Machine-learning estimates, not calculations

We ran ML-HSE06 hybrid DFT on the Mg-W pair (Mg_Zr–W_Zr) in monoclinic zirconium(IV) oxide in #14 and found that its binding energy (positive if they attract) (between neutral defects) is 4.79 eV.

When interstitial H next to interstitial Li in monoclinic HfO2 in P21/c is calculated with ML-estimated HSE06 hybrid DFT, the binding energy (positive if they attract) (Fermi level at mid-gap) is -0.09 eV.